Properties predicted by machine learning (not calculations):

| Crystal | Space group | Method | Mean electron effective mass [electron masses] |
|---|---|---|---|
| Ba2HgI6 | P21/c | ML-r2SCAN+rVV10 | 0.6 |